Estimates for ideal, clean interfaces

hexagonal Zr (0001) on top of wurtz-stannite AgCd2GaS4 (100) | ML-estimated r2SCAN+rVV10 (remark: this method failed a lab check: work of separation) | ideal work of separation 2.71 J/m^2
Fm-3m Rh2P(111) on F-43m ZnS(111)B | ML-estimated r2SCAN+rVV10 (remark: this method failed a lab check: work of separation) | ideal work of separation 1.71 J/m^2